Rough figures, taken from calculations and perturbed at random

monoclinic HfO2, Sc_Hf-F_i associate by approximate HSE06 (remark: Sc_Hf–F_i can rearrange into a lower defect; F_i can rearrange into a lower defect) -> binding energy (positive if they attract) (Fermi level at mid-gap) -0.17 eV
α-Al2O3, C_O-v_O associate by approximate HSE06 -> binding energy (positive if they attract) (C_O(-1) + v_O(+1) → C_O–v_O(0)) 1.13 eV
monoclinic ZrO2 (P21/c), Cl on O's site next to interstitial O by approximate HSE06 (remark: Cl_O–O_i(+5) has rearranged away from the named sites; the host may rearrange around Cl_O–O_i(+5); Cl_O–O_i(+5) may not be converged; Cl_O–O_i(+3) has rearranged away from the named sites) -> transition level above valence band (+5/+3) 0.52 eV